Values estimated by a neural network for materials that may not exist.

We ran ML-hybrid DFT (HSE06) on Fr₃KTe₂O₈ [P-3m1, no. 164] and found that its ε∞ is 2.63.
We ran ML-hybrid DFT (HSE06) on EuScTl₂Cu₇S₇ [P2₁, no. 4] and found that its ε∞ is 7.60.
When CaCdBrOF [C2/m, no. 12] is calculated with ML-DFT (r2SCAN), the ε∞ is 3.20.
When Sr₂₄V₁₅O₆₀(AsO₄) [R3m, no. 160] is calculated with ML-hybrid DFT (HSE06), the ε∞ is 3.15.
When magnesium metavanadate (MgV₂O₆) [P-1, no. 2] is calculated with ML-hybrid DFT (HSE06), the ε∞ is 4.09.
When BiCuSnO₂S [P4/nmm, no. 129] is calculated with ML-DFT (r2SCAN), the high-frequency dielectric constant ε∞ (r2SCAN) is 10.7.
When MnSb2O6Se [C2/c] is calculated with ML-r2SCAN+U and HSE06, the ε∞ is 4.16.
When Ba₄Fe₂MoSe₆O₂₂ [R-3c, no. 167] is calculated with ML-hybrid DFT (HSE06), the ε∞ is 3.47.